Surrogate-model predictions

ML-HSE06 run on diamond cubic Si in Fd-3m, vanadium in an interstitial position neighboring tellurium on a lattice site finished: complex binding energy (positive means attraction) for neutral pair from neutral constituents = 0.98 eV
surrogate HSE06 run on sinoite (Si2N2O), vanadium in an interstitial position neighboring fluorine incorporated on the oxygen sublattice finished: complex binding energy (positive means attraction) for (F_O-vanadium_i)′′ formed from F_O′ + vanadium_i′ = 0.17 eV
ML-HSE06 run on wurtzite GaN, nitrogen self-interstitial neighboring yttrium incorporated on the gallium sublattice finished: complex binding energy (positive means attraction) for (Y_Ga-N_i)′ formed from Y_Ga^× + N_i′ = 0.52 eV
estimated HSE06 run on monoclinic ZrO2 in P2_1/c, selenium incorporated on the oxygen sublattice neighboring magnesium incorporated on the zirconium sublattice finished: complex binding energy (positive means attraction) for (Mg_Zr-Se_O)′′ formed from Mg_Zr′′ + Se_O^× = 0.72 eV